1. Pd11CoY4 (I4/mmm): ML-DFT (r2SCAN) Im ε_inter at ħω = 5 eV 8.46